Machine-learning estimates, not calculations

ML-predicted r2SCAN+rVV10 gives Ta(110) on NbN(001) (rock salt structure) (remark: this method has passed no lab check, and failed one on pairs that react) an interface separation energy of 3.29 J m-2. ML-predicted r2SCAN+rVV10 gives cubic AlAs(100) on an antifluorite K2Te(110) substrate a work of separation per unit area of 0.91 J m-2. ML-predicted r2SCAN+rVV10 predicts that P6/mmm LaGa2(0001) on P-6m2 MoP(10-10) has a work of separation per unit area of 3.16 J m-2. ML-predicted r2SCAN+rVV10 gives Imm2 SrSi6N8(010) on Pbcm PbO(100) a work of separation per unit area of 0.42 J m-2. ML-predicted r2SCAN+rVV10 predicts that orthorhombic Pd2B(010) on a tetragonal Ta2Ni(211) substrate has a work of separation per unit area of 4.61 J m-2. ML-predicted r2SCAN+rVV10 gives monoclinic HfTe3(001) on a rhombohedral KSmS2(10-14) substrate (remark: this method failed a lab check: work of separation) a work of separation per unit area of 0.37 J m-2. ML-predicted r2SCAN+rVV10 predicts that rhombohedral SrSn2As2(0001) on an orthorhombic VB(111) substrate has a work of separation per unit area of 1.28 J m-2. ML-predicted r2SCAN+rVV10 predicts that A15 Nb3Au(110) on an orthorhombic Pd3S(001) substrate has a work of separation per unit area of 4.55 J m-2. ML-predicted r2SCAN+rVV10 predicts that α-Ti3SiC2(0001) on a tetragonal CuBSe2(103) substrate (remark: this method failed a lab check: work of separation) has a work of separation per unit area of 3.06 J m-2. ML-predicted r2SCAN+rVV10 predicts that Ce(111) on PdCoO2(01−12) (remark: this method has passed no lab check, and failed one on pairs that react) has an interface separation energy of 3.45 J m-2. ML-predicted r2SCAN+rVV10 gives tetragonal BiOCl(001) on an orthorhombic BaSiN2(010) substrate a work of separation per unit area of 0.51 J m-2. ML-predicted r2SCAN+rVV10 predicts that Tl(0001) on Y2Si2O7(111) (remark: this method failed a lab check: a work of adhesion's change between two substrates) has an interface separation energy of 0.49 J m-2. ML-predicted r2SCAN+rVV10 predicts that P63/m Nb3Se4(11-20) on P63/m Ti3Se4(11-20) has a work of separation per unit area of 1.61 J m-2. ML-predicted r2SCAN+rVV10 gives cubic ZrOS(110) on an antifluorite K2Te(110) substrate a work of separation per unit area of 0.92 J m-2. ML-predicted r2SCAN+rVV10 predicts that cubic CoCr2O4(110) on a cubic CsBr(110) substrate has a work of separation per unit area of 0.53 J m-2. ML-predicted r2SCAN+rVV10 predicts that P63/mmc Nb2AlC(0001) on Fm-3m SrSe(100) (remark: this method failed a lab check: work of separation) has a work of separation per unit area of 1.37 J m-2. ML-predicted r2SCAN+rVV10 predicts that rhombohedral Bi3Se4(0001) on a cubic YPd3(111) substrate has a work of separation per unit area of 1.78 J m-2. ML-predicted r2SCAN+rVV10 predicts that hcp Os(0001) on an orthorhombic Ru5Si3(100) substrate has a work of separation per unit area of 5.08 J m-2. ML-predicted r2SCAN+rVV10 predicts that P41212 Ti5Si4(100) on Pm-3m LaPb3(111) has a work of separation per unit area of 2.04 J m-2. ML-predicted r2SCAN+rVV10 predicts that Pnma IrGe(001) on P63/mmc AuSn(10-10) has a work of separation per unit area of 2.22 J m-2. ML-predicted r2SCAN+rVV10 predicts that P42/mnm CrO2(100) on R32 Ni3Se2(01-12) has a work of separation per unit area of 1.24 J m-2. ML-predicted r2SCAN+rVV10 gives rhombohedral RhF3(01-12) on a cubic Rb2PbCl6(100) substrate a work of separation per unit area of 0.72 J m-2. ML-predicted r2SCAN+rVV10 gives tetragonal LaOCl(001) on a hexagonal SrAs(10-10) substrate a work of separation per unit area of 0.6 J m-2. ML-predicted r2SCAN+rVV10 predicts that Li(110) on rutile-structured SiO2(110) (remark: this method failed a lab check: a work of adhesion's change between two substrates) has an interface separation energy of 1.58 J m-2.